# Estimates from a network trained on simulations for known or invented materials

formula & method & remark & result \\
\hline
non-crystalline Si$_{14.3}$Sr$_{14.3}$Ta$_{11.1}$O$_{39.8}$N$_{20.5}$ & ML-r²SCAN & a learned potential made the glass & predicted gap with tail states 2.9 eV \\
non-crystalline Si$_{25.1}$Mg$_{11.9}$Ti$_{2.8}$O$_{45.1}$N$_{15}$ & ML-HSE06 & a learned potential made the glass & predicted gap with tail states 3.6 eV \\
non-crystalline germanium-antimony-selenium-sulfur (18 at.% Ge, 16 at.% Sb, 30 at.% Se and 36 at.% S) & ML-r2SCAN+D3 & a learned potential made the glass & predicted gap without tail states 2.0 eV \\
non-crystalline Si-Ta-O (cation ratio Si:Ta = 60:40) & ML-HSE06 & a learned potential made the glass & predicted gap with tail states 5.2 eV \\
non-crystalline germanium-antimony-selenium (45 at.% Ge, 8 at.% Sb and 47 at.% Se) & ML-r2SCAN+D3 & a learned potential made the glass & predicted gap without tail states 1.4 eV \\
non-crystalline Si-Sc-Sr-O (cation ratio Si:Sc:Sr = 41:39:20) & ML-HSE06 & a learned potential made the glass & predicted gap with tail states 5.5 eV \\
amorphous As81Y19 oxynitride with 23% N & ML-r²SCAN & a learned potential made the glass & predicted gap with tail states 2.8 eV \\
non-crystalline gallium-silicon-selenium (12 at.% Ga, 17 at.% Si and 71 at.% Se) & ML-HSE06 & a learned potential made the glass & predicted gap without tail states 2.3 eV \\